Machine-learning estimates for real and hypothetical materials (not simulated directly):

We ran ML-DFT-r2SCAN on tetragonal HfTi3Ag3Ru2O18 (I4/mmm) and found that its spectral width of the indefinite-permittivity range is 0.039 eV.
We ran ML-DFT-HSE06 on the (10-11) surface plane of rhombohedral gallium molybdenum oxide Ga3MoO6 (R-3) (from the bulk band edges) and found that its conduction band minimum below the vacuum level is 3.35 eV.
When trigonal ordered Sr0.5Ca0.5MgSn (P3m1) is calculated with ML-DFT-r2SCAN, the density of states at the Fermi level with spin-orbit coupling is 0.091 per eV per atom.
When tetragonal Ba4Sr8Er2TaGa7 (P-4m2) is calculated with ML-DFT-r2SCAN, the Poisson's ratio is 0.270.
We ran ML-DFT-r2SCAN on GeAs2O7 (P-1) and found that its phonon free energy at 100 K is 81.2 meV/atom.
When KTa3Cl8 (Cmce) is calculated with ML-r²SCAN shifted to the HSE06 gap, the estimated E_onset − E_g is 0.055 eV.
We ran ML-DFT-r2SCAN on cubic strontium cobalt rhodium oxide Sr2CoRhO6 (Fm-3m) and found that its E(lowest non-FM order) − E(FM) is 31 meV per magnetic atom.
When monoclinic tungsten indium aluminum germanide W3InAl3Ge2 (C2) is calculated with ML-DFT-r2SCAN, the C44 is 88.6 GPa.